Estimated by a model fitted to DFT

crystal, functional, work of interfacial separation [J m⁻²]
Fm-3m Th(100) on Pm-3n V3Si(100), ML-r²SCAN+rVV10, 3.2
Fm-3m LaMg3(110) on Pm-3m Fe4N(110), ML-r²SCAN+rVV10, 2.8
R-3m PdCoO2(01-12) on Pnma Pt3Ge2(100), ML-r²SCAN+rVV10, 2
KLaO₂(0001) on a MoO₃(100) substrate, ML-r²SCAN+rVV10, 0.6